Properties predicted by machine learning

* LaOS(110) [Cmce]/KPrS2(10-14) [R-3m]: ML-r2SCAN+rVV10 with HSE06 band edges (remark: 4f levels left out) barrier height for holes going from LaOS to KPrS2 1.08 eV
* SrNb2O6(011) [P21/c]/La2O2S(01-11) [P-3m1]: ML-r2SCAN+rVV10 with HSE06 band edges barrier height for holes going from SrNb2O6 to La2O2S -1.30 eV
* ZnTe(110) [F-43m]/GaAs(110) [F-43m]: ML-r2SCAN+rVV10 with HSE06 band edges barrier height for holes going from ZnTe to GaAs -0.28 eV
* CaCN2(01-12) [R-3m]/BaSiN2(010) [Cmce]: ML-r2SCAN+rVV10 with HSE06 band edges barrier height for holes going from CaCN2 to BaSiN2 -2.41 eV
* ScTaO4(110) [P2/c]/MgTiO3(10-14) [R-3]: ML-r2SCAN+rVV10 with HSE06 band edges barrier height for holes going from ScTaO4 to MgTiO3 0.26 eV
* RbF(100) [Fm-3m]/GeO2(110) [P42/mnm], coincidence cell 3: ML-r2SCAN+rVV10 with HSE06 band edges barrier height for holes going from RbF to GeO2 0.90 eV
* Ca2Ta2O7(110) [Fd-3m]/BeO(11-20) [P63mc]: ML-r2SCAN+rVV10 with HSE06 band edges barrier height for holes going from Ca2Ta2O7 to BeO 2.09 eV
* PtO2(110) [Pnnm]/CdSe(11-20) [P63mc]: ML-r2SCAN+rVV10 with HSE06 band edges barrier height for holes going from PtO2 to CdSe -0.36 eV
* CdAs2O6(10-12) [P-31m]/GeTe(11-20) [R3m]: ML-r2SCAN+rVV10 with HSE06 band edges barrier height for holes going from CdAs2O6 to GeTe -3.84 eV
* La2Hf2O7(110) [Fd-3m]/GaAs(110) [F-43m]: ML-r2SCAN+rVV10 with HSE06 band edges barrier height for holes going from La2Hf2O7 to GaAs -3.01 eV
* LiAlSi(110) [F-43m]/InSb(110) [F-43m]: ML-r2SCAN+rVV10 with HSE06 band edges barrier height for holes going from LiAlSi to InSb 0.30 eV
* P2/c NiWO4(120) on P42/mnm SnO2(110): ML-r2SCAN+rVV10 with HSE06 band edges barrier height for holes going from NiWO4 to SnO2 0.81 eV